Compound; Space group; Functional; Remark; Result
SrPd9Hg2; I4/mmm; ML-r²SCAN; -; predicted band gap 0.00 eV
Y2Ta4AlZn2N11(0 0 1) surface; P2_12_12_1; ML-r²SCAN; -; ionization potential 5.08 eV
Pnnm NiSb2(010) on Fm-3m Mg2Si(111); -; ML-r2SCAN+rVV10; this method failed a lab check; work of separation 0.90 J/m²
Fe6TeO12; R-3; ML-r²SCAN; -; bulk modulus 197 GPa